Calculated results with some random noise added

SiGe [F-43m], interstitial Li atoms carrying total charge +1, ordered zinc-blende / approximate HSE06 / diffusion barrier (in all three dimensions): 0.47 eV
bixbyite In2O3, substitutional Ca on the In sublattice diffusing with a In vacancy in charge state -4 / approximate HSE06 (remark: The guest and the vacancy have formal charges of one sign, so they may repel, and be kept together only by the definition) / activation energy for migration (in all three dimensions): 2.21 eV
WSe2 [P63/mmc], interstitial Cu atoms in charge state +1, bulk 2H / approximate r2SCAN / long-range migration barrier (within the (0 0 1) plane): 0.71 eV
YF3 [Pnma], diffusing Cu interstitials carrying total charge +1, orthorhombic / approximate HSE06 / hopping barrier for long-range diffusion (along [0 1 0]): 0.43 eV
AlAs [F-43m], mobile interstitial Co carrying total charge +1, zinc-blende, unpaired electrons: 2 / approximate HSE06 / energy barrier for diffusion (excluding formation) (in all three dimensions): 0.88 eV
TiO2, Pt interstitial carrying total charge +2, anatase / approximate r2SCAN / long-range migration barrier (in all three dimensions): 1.58 eV
Y2O3 [Ia-3], Be migration by the interstitial mechanism, bixbyite, charge +2 / approximate r2SCAN / migration barrier (in all three dimensions): 1.97 eV
HfO2 [Pca21], Zr on Hf moving with a neighbouring V_Hf with charge -4, polar orthorhombic / approximate r2SCAN (remark: The r2SCAN search in 96 sites also met a path whose top is at only about 2.3 eV) / long-range migration barrier (within the (0 1 0) plane): 3.06 eV
GeO2, +2 state of Ni_int, α-quartz, unpaired electrons: 2 / approximate HSE06 / migration barrier (along [0 0 1]): 0.22 eV
YOF [R-3m], In_Y with a neighbouring V_Y, q = -3, rhombohedral / approximate r2SCAN / rate-limiting migration barrier (within the (0 0 1) plane): 2.94 eV
diamond, F interstitial, q = +1 / approximate r2SCAN (remark: The program warned of excitonic_instability at the lowest form or on the highest hop, so an electronic state may not be the lowest; At the highest saddle the closed shell isn't the lowest electronic state; If the spin changes on the way, to 2 unpaired electrons, the barrier in HSE06 could be as low as 4.49 eV) / kinetic barrier to long-range diffusion (in all three dimensions): 4.1 eV
fcc Ag, Ag-site Zr with an adjacent Ag vacancy / approximate r2SCAN / long-range migration barrier (in all three dimensions): 0.14 eV